Sc4BiPSe2 (space group P2/m) by ML-DFT-r2SCAN → reflectance (450 nm) 34.2 %
monoclinic As2PdSe3Y6 (space group C2/m, no. 12) by ML-DFT-r2SCAN → reflectance (450 nm) 27.6 %
La5PtGa2 (space group Pbam) by ML-DFT-r2SCAN → reflectance (450 nm) 53.7 %
Pt2Cu13 (space group P-1) by ML-DFT-r2SCAN → reflectance (450 nm) 57.6 %
Sr4Zr6Sn10Ge3Au12 (space group P4mm) by ML-DFT-r2SCAN → reflectance (450 nm) 51.7 %
orthorhombic CuRbSScTe2 (space group Cmcm, no. 63) by ML-r2SCAN+rVV10 → reflectance (450 nm) 25.7 %
Ca2In3Bi3 (space group Pmmm) by ML-r2SCAN+rVV10 → reflectance (450 nm) 70.9 %
Pd5Au (space group C2/m) by ML-DFT-r2SCAN → reflectance (450 nm) 62.3 %